Compound  Theory  Remark  Result
MnI bilayer  ML-r2SCAN+rVV10  this method failed a lab check  W$_{sep}$ 0.224 J m⁻²
amorphous Mg34Al29Pd27Sc10 oxide  ML-r2SCAN+rVV10  a learned potential made the glass  Young's modulus of elasticity 116 GPa